Note: every value here is a machine-learned estimate of the named method's result; none was calculated or measured. Some random noise has been added.

For a system consisting of the Zn-on-Ca substitution adjacent to the F monovacancy in fluorite CaF2, the ML-predicted HSE06 binding energy (energy released when two neutral defects form a neutral pair) is 0.4 eV.
Within the ML-predicted HSE06 approximation, the neutral complex binding energy for fluorite CeO2 containing substitutional Ga on the Ce site and an interstitial Nb atom as nearest neighbours takes the value 2.24 eV.
For the defect binding energy (pair and separate parts all uncharged, positive means bound) for a complex of a single Pt interstitial and one Co atom in place of a host Ga atom at nearest-neighbour separation in GaSb, the ML-predicted HSE06 value is 1.2 eV.
Our ML-predicted HSE06 estimate of the defect-defect binding energy for Li at an interstitial site as a nearest neighbour of interstitial F in tetragonal SrTiO3 (remark: all defects neutral) is 2.6 eV.
Estimated neutral-pair binding energy for the first-neighbour pair formed by substitutional vanadium on the Mg site and the V_O defect in MgO (ML-predicted HSE06): 1.74 eV.
The ML-predicted HSE06 data give the pairing energy (isolated neutral defects minus neutral pair, positive if bound) for a single Ru atom replacing Zn immediately neighbouring the Cl_i defect in zinc-blende ZnTe as 3.3 eV.
If you need the binding energy (energy released when two neutral defects form a neutral pair) for the first-neighbour pair formed by interstitial S and N at a site normally held by Sb in zinc-blende GaSb, ML-predicted HSE06 gives 1.9 eV.
Modelling the Si_O substitutional defect and As substituting for Zr in adjacent positions in the monoclinic ZrO2 lattice with ML-predicted HSE06, one finds that the binding energy (drop in energy from two distant neutral defects to one neutral pair) is 4.87 eV.
ML-predicted HSE06 | the Pd interstitial and the Fe_i defect on neighbouring sites in polar orthorhombic HfO2 (remark: all defects neutral) | binding energy | 1.4 eV
